ML estimates (not simulated directly).

Crystal  Symmetry  System  Theory  Remark  Transition level above valence band (+1/0) [eV]
tetragonal CdBeSe2  #115  aluminum on the beryllium site  ML-r²SCAN+rVV10 with HSE06 band edges  further charges may be stable  2.5
monoclinic MgSiAsP  #9  arsenic vacancy defect  ML-HSE  further charges may be stable  0.8
tetragonal La2Ag2O2SSe  #99  selenium vacancy defect  ML-r²SCAN with HSE06 band edges  further charges may be stable  0.6
IrF3  R-3c  S on F's site  ML-HSE  further charges may be stable  0.4
Y3GaSe6  Cmc21  Ga on Y's site  ML-r²SCAN with HSE06 band edges  further charges may be stable  0.2
orthorhombic MgGa4GeP6  #21  phosphorus self-interstitial  ML-HSE  further charges may be stable  0.9
cubic Sr(NO3)2 (strontium nitrate)  #205  yttrium on the strontium site  ML-HSE  further charges may be stable  4.4
rhombohedral LiBiF6 (lithium hexafluorobismuthate)  #148  oxygen on the fluorine site  ML-r²SCAN with HSE06 band edges  further charges may be stable  2.1
rhombohedral TlErTe2  #166  tellurium self-interstitial  ML-r²SCAN with HSE06 band edges  further charges may be stable; 4f levels left out  0.0
rhombohedral AgScO2  #166  phosphorus on the oxygen site  ML-HSE  further charges may be stable  1.2
tetragonal ZnSnP2 (zinc tin phosphide)  #122  phosphorus-on-zinc antisite  ML-DD-RSH-CAM  further charges may be stable  1.2
tetragonal Pb2ZrTiO6 (PZT 50/50)  #99  fluorine on the oxygen site  ML-HSE  further charges may be stable  2.9